Al3Sc(111)–BaO-terminated cubic perovskite-type BaTiO3(001) interface
functional: ML-r2SCAN+rVV10 with HSE06 band edges
barrier height Φ_Bn: 0.27 eV

Sn(110) on AgI(110)
functional: ML-r2SCAN+rVV10
remark: this method failed a lab check
work of separation: 0.47 J/m²

Y5ZnS4 (I4/m)
functional: ML-LDA
bulk modulus B: 94 GPa

film of CaSnF6(01-12) on Cs2O(0001)
functional: ML-r2SCAN+rVV10 with HSE06 band edges
valence band lineup (CaSnF6 measured from Cs2O): -6.75 eV

Rb2Nb3GaF12 (P-1)
functional: ML-r2SCANh
remark: without LO-TO splitting
ω_max(Γ): 602 cm-1

Ho2CTe (P63/mmc)
functional: ML-r2SCAN
electrical resistivity at 300 K: 62 μΩ·cm

Cu3VSe2S2 (Cmm2)
functional: ML-r2SCAN
effective mass of holes: 0.70 m_0

BaCeO3 (Imma), (011) surface
functional: ML-r2SCAN
ionisation energy: 4.50 eV

Ba4Zr3TiO12 (P4/mmm)
functional: ML-r2SCAN
static ε_r: 104

film of AlGaAs2(100) [zincblende (110)] on CdZnTe2(100) [zincblende (110)]
functional: ML-r2SCAN+rVV10 with HSE06 band edges
valence band lineup (AlGaAs2 measured from CdZnTe2): 0.07 eV

Al4C3 (R-3m), Mg on Al's site
functional: ML-DD-RSH-CAM
remark: further charges may be stable
acceptor level (0/-) above E_v: 0.09 eV

PbErCuSe3 (Pnma), nitrogen substituting for selenium (NSe)
functional: ML-r2SCAN with HSE06 band edges
remark: further charges may be stable; 4f levels left out
acceptor level (0/-) above E_v: 0.02 eV

P2O5 (Pmmn)
functional: ML-HSE06
ε_inf: 2.55

La4Pt3Te (P63/mmc), single Pt ↔ La site swap, charge: 0
functional: ML-r2SCAN
close anti-site pair energy: 4.54 eV

(112) Cs2PdI4 surface (P4/mmm)
functional: ML-r2SCAN+rVV10
γ_surf: 0.20 J/m²

(100) Lu2IrAl surface (Fm-3m)
functional: ML-r2SCAN
γ_surf: 1.39 J/m²

amorphous B6Co4Fe79P11
functional: ML-r2SCAN
remark: a learned potential made the glass
energy of formation from the elements: -0.03 eV atom⁻¹

(001) LaInO surface (P4/nmm)
functional: ML-r2SCAN
work function φ: 3.64 eV

Cd(0001) on AlInAs2(001) [zincblende (100)]
functional: ML-r2SCAN+rVV10
remark: this method failed a lab check
work of separation: 0.84 J/m²

GeSeS3 (C2/c)
functional: ML-r2SCAN+rVV10
predicted band gap: 1.60 eV

K(110)–orthorhombic perovskite-type LaScO3(001) interface
functional: ML-r2SCAN+rVV10
remark: this method failed a lab check
work of separation: 0.44 J/m²

amorphous Y0.53Ga0.32Al0.15O1.5
functional: ML-r2SCAN
remark: a learned potential made the glass
total dielectric constant (electronic + ionic): 15.0

K2CrOF5 (P21/m)
functional: ML-r2SCAN+U+rVV10
G: 12.3 GPa

In2Sr2O5 (C2/m)
functional: ML-r2SCAN+rVV10
predicted band gap: 2.04 eV

BaNb6O7 (Cmmm)
functional: ML-r2SCAN
ħω_p: 3.21 eV

Ca4UPa2Tl9S16 (C2/c)
functional: ML-r2SCAN
G: 18.1 GPa

ZrSiS/1L MoTe2
functional: ML-r2SCAN+rVV10
unrelaxed separation energy per unit area: 0.32 J/m²

(011) UNiIn surface (Pnma)
functional: ML-r2SCAN
r²SCAN adsorption energy of O: -2.40 eV

NaRaH3 (Pm-3m)
functional: ML-r2SCAN
electron effective mass m*: 0.40 m_0

amorphous Si57Ta36Al7 oxide
functional: ML-HSE06
remark: a learned potential made the glass
predicted electronic band gap taking tail states into account: 5.05 eV

DyTaP (P4/nmm), P migration by the vacancy mechanism, path: the easiest
functional: ML-r2SCAN on a learned potential's paths
migration energy barrier: 2.40 eV

Ba3Gd2O5S (P4/mmm), migration of the oxygen vacancy, ion charge: -2, path: the easiest
functional: ML-r2SCAN on a learned potential's paths
migration energy barrier: 0.47 eV